Within ML-DFT-r2SCAN, Ga2AsSb(001) covered by Pd3Sn is found to have a specific interface energy γ_i of 0.32 J/m^2.